Predictions of a model fitted to DFT for real and hypothetical materials (not simulated directly).

[ML-r²SCAN+rVV10] Sb(0001) on Ti2N(110) (anti-rutile structure) (remark: this method failed a lab check): ideal work of separation (W_sep) = 2.35 J/m^2
[ML-r²SCAN+rVV10] CuPd(110) on Ta2Si(112) (CuAl2 structure) (remark: this method failed a lab check): ideal work of separation (W_sep) = 4.12 J/m^2
[ML-r²SCAN+rVV10] Cu (111)/Zr-terminated ZrB2 (0001) (remark: this method failed a lab check): ideal work of separation (W_sep) = 4.09 J/m^2
[ML-r²SCAN+rVV10] Au (001)/C-terminated W2C (110) (remark: this method failed a lab check): ideal work of separation (W_sep) = 2.36 J/m^2